Predictions of a model fitted to DFT for known or invented materials:

ZnTl6Bi in C2/m
functional: ML-r2SCAN
interband ε2 at 2 eV: 19.9